Estimates from a network trained on simulations for materials that may not exist (not calculations):

We ran ML-r2SCAN meta-GGA on the Gd-Au-Sn compound Gd3Au7Sn3 in #176 and found that its plasma energy ħω_p is 2.95 eV.
When the Ca-Ag-Sn-Pd compound Ca7AgSn3Pd in #3 is calculated with ML-r²SCAN+rVV10, the plasma energy ħω_p is 1.54 eV.
We ran ML-r2SCAN meta-GGA on CePS in #129 and found that its plasma energy ħω_p is 3.28 eV.
We ran ML-r2SCAN meta-GGA on scandium titanium sulfide (ScTiS3) in #62 and found that its plasma energy ħω_p is 0.81 eV.